ML estimates (not first-principles results):

Ce3CuSnS7 in P6_3; ML-r²SCAN+rVV10 (remark: without LO-TO splitting); highest-frequency Γ mode without LO–TO splitting: 374 cm-1
As2S3 in R-3m; ML-r²SCAN+rVV10 (remark: without LO-TO splitting); highest-frequency Γ mode without LO–TO splitting: 336 cm-1
Sr3NbRu2O9 in P6_3/mmc; ML-r²SCAN+U (remark: without LO-TO splitting); highest-frequency Γ mode without LO–TO splitting: 828 cm-1
TlAg7Al8S16 in I-4; ML-r²SCAN+rVV10 (remark: without LO-TO splitting); highest-frequency Γ mode without LO–TO splitting: 474 cm-1
CaB2TeO6 in Pna2_1; ML-r2SCAN meta-GGA (remark: without LO-TO splitting); highest-frequency Γ mode without LO–TO splitting: 1473 cm-1
Mg2YGa3HfSi2O14 in C2; ML-HSE06 hybrid DFT (remark: without LO-TO splitting); highest-frequency Γ mode without LO–TO splitting: 1005 cm-1
Zn12Ti23GeO60 in Cm; ML-r2SCAN meta-GGA (remark: without LO-TO splitting); highest-frequency Γ mode without LO–TO splitting: 813 cm-1
PdHfO4 in P2/c; ML-r2SCAN meta-GGA (remark: without LO-TO splitting); highest-frequency Γ mode without LO–TO splitting: 735 cm-1